Neural-network predictions for materials that may not exist (not calculations)

ScTaAl2 (P4/mmm); ML-r²SCAN; interband ε2 (1 eV) 31.2
Y4InTeSe2 (P2/m); ML-r²SCAN+rVV10; interband ε2 (1 eV) 18.4